{"compound": "orthorhombic niobium tungsten oxide Nb2WO8", "space_group": "Pmn2_1, #31", "method": "ML-hybrid DFT (HSE06)", "optical permittivity ε_opt": 4.49}
{"compound": "trigonal barium strontium manganese oxide BaSr2Mn3O9", "space_group": "P3m1, #156", "method": "ML-r²SCAN+U and HSE06", "optical permittivity ε_opt": 5.94}
{"compound": "orthorhombic Ga4As2O9", "space_group": "Pbam, #55", "method": "ML-DFT (r2SCAN)", "optical permittivity ε_opt": 3.69}
{"compound": "monoclinic Hf6Mn15Co6B4O40", "space_group": "P2_1/c, #14", "method": "ML-hybrid DFT (HSE06)", "optical permittivity ε_opt": 4.08}
{"compound": "orthorhombic europium iron oxide EuFeO3", "space_group": "Pnma, #62", "method": "ML-r²SCAN+U and HSE06", "optical permittivity ε_opt": 5.40}
{"compound": "monoclinic Mg2Si2Mo3As10Se6", "space_group": "P2, #3", "method": "ML-DFT (r2SCAN)", "clamped-ion permittivity ε∞ computed with the r2SCAN functional": 10.8}
{"compound": "orthorhombic magnesium aluminum hafnium oxide Mg2Al4Hf5O18", "space_group": "Cccm, #66", "method": "ML-hybrid DFT (HSE06)", "optical permittivity ε_opt": 3.19}
{"compound": "CeCdAsN", "space_group": "Cmmm", "method": "ML-DFT (r2SCAN)", "clamped-ion permittivity ε∞ computed with the r2SCAN functional": 17.3}
{"compound": "BaNp2Cd7Te11", "space_group": "P3m1", "method": "ML-HSEsol", "optical permittivity ε_opt": 7.25}
{"compound": "monoclinic NaLa(SeO4)2", "space_group": "Cm, #8", "method": "ML-DFT (r2SCAN)", "optical permittivity ε_opt": 2.89}
{"compound": "orthorhombic lithium manganese vanadium oxide LiMnVO4", "space_group": "Cmcm, #63", "method": "ML-r²SCAN0", "optical permittivity ε_opt": 3.73}
{"compound": "monoclinic RbHI", "space_group": "C2/m, #12", "method": "ML-hybrid DFT (HSE06)", "optical permittivity ε_opt": 2.62}